Machine-learning estimates, not calculations

[ML-estimated r2SCAN+rVV10] Pt2Si (112)/Ti3Al (0001) stack: separation work = 4.15 J m-2
[ML-estimated r2SCAN+rVV10] P4/mmm TaRu(101) on P4/nmm AgLaOS(001) (remark: this method failed a lab check: work of separation): separation work = 2.28 J m-2
[ML-estimated r2SCAN+rVV10] I4/mcm Hf2Si(001) on Fm-3m K2O(110) (remark: this method failed a lab check: work of separation): separation work = 1.5 J m-2
[ML-estimated r2SCAN+rVV10] ScN (001)/La (111) interface (remark: this method failed its lab check): ideal work of separation (W_sep) = 1.52 J m-2
[ML-estimated r2SCAN+rVV10] Ta5B6 (111)/ThP (100) stack: separation work = 2.55 J m-2
[ML-estimated r2SCAN+rVV10] Fm-3m KI(100) on Pnma ScAlO3(100): separation work = 0.65 J m-2
[ML-estimated r2SCAN+rVV10] Cr3C2 (100)/Ca3Ti2O7 (100) stack (remark: this method failed a lab check: work of separation): separation work = 1.5 J m-2
[ML-estimated r2SCAN+rVV10] V2C (110)/Hf2S (0001) stack: separation work = 4.22 J m-2
[ML-estimated r2SCAN+rVV10] P63/mmc Mg(10-10) on Pm-3m CoAl(111): separation work = 2.91 J m-2
[ML-estimated r2SCAN+rVV10] MgAu (100)/AlInN2 (110) [wurtzite (10-10)] stack (remark: this method failed a lab check: work of separation): separation work = 1.99 J m-2